F-43m InSb(100) on P42/mnm NiF2(100)
functional: ML-r2SCAN+rVV10 with HSE06 band edges
valence band offset of the film with respect to the substrate: 3.85 eV

CaCO3 (10-11) with a La2TiO5 (001) overlayer
functional: ML-r2SCAN+rVV10 with HSE06 band edges
valence band offset of the film with respect to the substrate: 0.39 eV

Fm-3m Mg2Si(111) on F-43m AlSb(110)
functional: ML-r2SCAN+rVV10 with HSE06 band edges
valence band offset of the film with respect to the substrate: 0.17 eV

FeP2 (001) with a ScPO4 (110) overlayer, fit 2
functional: ML-r2SCAN+rVV10 with HSE06 band edges
valence band offset of the film with respect to the substrate: -3.84 eV

InP (110) with a Bi2MoO6 (100) overlayer
functional: ML-r2SCAN+rVV10 with HSE06 band edges
valence band offset of the film with respect to the substrate: -2.17 eV

SrZn2P2 (10-11) with a NaCl (110) overlayer
functional: ML-r2SCAN+rVV10 with HSE06 band edges
valence band offset of the film with respect to the substrate: -4.15 eV

cubic CdS (100) with a SrHfO3 (001) overlayer
functional: ML-r2SCAN+rVV10 with HSE06 band edges
valence band offset of the film with respect to the substrate: -1.33 eV

rhombohedral MoS2 (0001) with a CuRhO2 (01-12) overlayer
functional: ML-r2SCAN+rVV10 with HSE06 band edges
valence band offset of the film with respect to the substrate: -0.18 eV